Estimates for ideal, clean interfaces

crystal, theory, work of separation [J/m²]
Li3NbO4(100) (I-43m)/Ag3PO4(100) (P-43n) interface, estimated r²SCAN+rVV10, 0.84